Mg2V3Sb (P63/mmc) was studied in ML-DFT (r2SCAN), where its current spin polarization equals 6 %.

CrCoNi2CN (I4/mmm, No. 139) was studied in ML-DFT (r2SCAN), where its current spin polarization equals 4 %.

Within ML-DFT (r2SCAN), intermetallic SnRu2 (Fd-3m, No. 227) is found to have a current spin polarization of 16 %.

Within ML-DFT (r2SCAN), CrMnNi14 (P4/mmm) is found to have a current spin polarization of 32 %.